Estimated by a model fitted to DFT

At the ML-r2SCAN+rVV10 level, Pm-3m NdB6(111) on P63/mmc InGaO3(0001) (remark: this method failed a lab check: work of separation) shows a work of separation of 1.49 J/m².
According to ML-r2SCAN+rVV10, P-3m1 Ni2In3(0001) grown on R-3m YOF(0001) (remark: this method failed a lab check: work of separation) has a work of separation of 0.33 J/m².
According to ML-r2SCAN+rVV10, Fm-3m Pt(111) grown on P4/mmm FePt(100) has a work of separation of 4.54 J/m².
At the ML-r2SCAN+rVV10 level, Pm-3m Pd3Sn(100) grown on P4_2/mnm IrO2(100) shows a work of separation of 2.18 J/m².
According to ML-r2SCAN+rVV10, the interface between TiAl(101) and ScB2(10−11) (aluminium diboride type) (remark: this method has passed no lab check, and failed one on pairs that react) has a work of separation of 3.17 J/m².
At the ML-r2SCAN+rVV10 level, I-42d CuInTe2(103) grown on F-43m BP(110) shows a work of separation of 0.87 J/m².
At the ML-r2SCAN+rVV10 level, Fm-3m ZrN(100) on F-43m CuCl(110) (remark: this method failed a lab check: work of separation) shows a work of separation of 1.08 J/m².
At the ML-r2SCAN+rVV10 level, Pm-3m TiIr3(110) grown on P6_3/mmc LaSeF(10-10) (remark: this method failed a lab check: work of separation) shows a work of separation of 1.09 J/m².
At the ML-r2SCAN+rVV10 level, P6_3/mmc Pt2B(10-10) grown on P6_3/mmc Ru(0001) shows a work of separation of 4.26 J/m².
According to ML-r2SCAN+rVV10, Pnnm Zr2Se(010) grown on P-62m CaAgP(10-10) (remark: this method failed a lab check: work of separation) has a work of separation of 2.41 J/m².
According to ML-r2SCAN+rVV10, R3m KNO3(11-20) grown on P-3m1 MgO2H2(0001) has a work of separation of 0.3 J/m².
According to ML-r2SCAN+rVV10, Pm-3m Cu3Au(100) on P63mc GaN(11-20) (remark: this method failed a lab check: work of separation) has a work of separation of 2.08 J/m².
At the ML-r2SCAN+rVV10 level, Fdd2 Ag2O3(110) grown on R-3c CaCO3(0001) shows a work of separation of 1.19 J/m².
At the ML-r2SCAN+rVV10 level, Ibam Ba2ZnAs2(010) grown on P6_3/mmc BN(0001) shows a work of separation of 0.35 J/m².
At the ML-r2SCAN+rVV10 level, Pnma Pt3Ge2(100) grown on Pm-3m NdHg(110) shows a work of separation of 3.11 J/m².
According to ML-r2SCAN+rVV10, R3c BiFeO3(11-20) on Fd-3m Co3O4(110) has a work of separation of 2.31 J/m².